Surrogate-model predictions

estimated HSE06 gives the Sn–Mg complex (Sn_Hf–Mg_Hf) in ferroelectric orthorhombic HfO2 a binding energy (positive if they attract) (Mg_Hf(+1) + Sn_Hf(0) → Mg_Hf–Sn_Hf(+1)) of 0.43 eV.
estimated HSE06 gives the K–Ge complex (K_Hf–Ge_Hf) in zircon-type HfSiO4 a binding energy (positive if they attract) (between neutral defects) of 1.08 eV.
ML-HSE06 gives the Sb–B complex (Sb_Si–B_C) in zinc-blende SiC a binding energy (positive if they attract) (between neutral defects) of 2.62 eV.
ML-estimated HSE06 predicts that the H–F complex (H_i–F_i) in zinc-blende ZnS has a binding energy (positive if they attract) (Fermi level at the conduction band's bottom) of -0.26 eV.
ML-predicted HSE06 predicts that the K–Cr complex (K_i–Cr_i) in β-Si3N4 (P63/m, #176) has a binding energy (positive if they attract) (Fermi level at mid-gap) of -0.07 eV.
ML-predicted HSE06 predicts that the Sn–Be complex (Sn_Si–Be_Si) in low quartz (SiO2) has a binding energy (positive if they attract) (between neutral defects) of 0.82 eV.
ML-predicted HSE06 gives the Be–O complex (Be_i–O_N) in GaN a binding energy (positive if they attract) (O_N(+1) + Be_i(+2) + 2 e⁻ → O_N–Be_i(+1)) of 0.04 eV.
ML-HSE06 gives I on O's site next to Y on Mg's site in MgO (Fm-3m) a binding energy (positive if they attract) (I_O(-1) + Y_Mg(+1) → I_O–Y_Mg(0)) of 0.92 eV.
estimated HSE06 gives the F–Al complex (F_i–Al_Sn) in rutile SnO2 a binding energy (positive if they attract) (Al_Sn(0) + F_i(0) → Al_Sn–F_i(0)) of 0.98 eV.
ML-HSE06 predicts that the S–As complex (S_P–As_In) in InP has a binding energy (positive if they attract) (Fermi level at the conduction band's bottom) of 0.71 eV.
surrogate HSE06 gives Si on Al's site next to Ta on Al's site in alpha-Al2O3 (R-3c) a binding energy (positive if they attract) (between neutral defects) of 1.89 eV.
ML-HSE06 gives the Mn–Ga complex (Mn_i–Ga_Ge) in Ge a binding energy (positive if they attract) (Ga_Ge(-1) + Mn_i(+2) → Ga_Ge–Mn_i(+1)) of 0.83 eV.
surrogate HSE06 predicts that a pair made of interstitial vanadium and As-site N in CuAu-type GaInAs2 (compositionally ordered alloy) has a binding energy (positive if they attract) (Fermi level at the conduction band's bottom) of 0.5 eV.
surrogate HSE06 gives the Co–Sb complex (Co_i–Sb_Si) in Si a binding energy (positive if they attract) (Sb_Si(+1) + Co_i(0) + e⁻ → Sb_Si–Co_i(0)) of 0.06 eV.
ML-estimated HSE06 predicts that the Si–Cu complex (Si_Zr–Cu_Zr) in monoclinic ZrO2 has a binding energy (positive if they attract) (Cu_Zr(-1) + Si_Zr(0) → Cu_Zr–Si_Zr(-1)) of 0.98 eV.
ML-predicted HSE06 gives the Mg–Ga complex (Mg_La–Ga_La) in hexagonal La2O3 (P-3m1, #164) a binding energy (positive if they attract) (Ga_La(0) + Mg_La(+1) → Ga_La–Mg_La(+1)) of 0.53 eV.
surrogate HSE06 gives the Se–Ba complex (Se_C–Ba_C) in diamond (C) a binding energy (positive if they attract) (Fermi level at the conduction band's bottom) of 2.05 eV.
ML-predicted HSE06 predicts that Al on Mo's site next to Li on Mo's site in 2H-MoS2 (P63/mmc) has a binding energy (positive if they attract) (Al_Mo(-2) + Li_Mo(-1) → Al_Mo–Li_Mo(-3)) of 0.32 eV.
ML-HSE06 predicts that the N–Be complex (N_i–Be_i) in anatase TiO2 has a binding energy (positive if they attract) (Fermi level at the conduction band's bottom) of 0.64 eV.
ML-predicted HSE06 gives the Li–P complex (Li_i–P_Ge) in zinc-blende SiGe (F-43m, #216) (compositionally ordered alloy) a binding energy (positive if they attract) (Fermi level at the valence band's top) of -0.43 eV.
ML-estimated HSE06 gives the vacancy–Zr complex (V_Ga–Zr_Ga) in GaAs a binding energy (positive if they attract) (Zr_Ga(+1) + v_Ga(-3) → Zr_Ga–v_Ga(-2)) of 1.05 eV.
ML-predicted HSE06 predicts that the vacancy–Sb complex (V_N–Sb_Al) in AlN has a binding energy (positive if they attract) (Sb_Al(0) + v_N(+1) → Sb_Al–v_N(+1)) of 2.34 eV.
estimated HSE06 predicts that Sn on Ca's site next to interstitial vanadium (V, which isn't a vacancy) in CaF2 (Fm-3m) has a binding energy (positive if they attract) (Sn_Ca(-2) + vanadium_i(0) → Sn_Ca–vanadium_i(-2)) of 1.85 eV.
surrogate HSE06 predicts that Fe on Zr's site next to Ge on Hf's site in HfZrO4 (Pc) (an ordered alloy) has a binding energy (positive if they attract) (Fermi level at the conduction band's bottom) of -0.6 eV.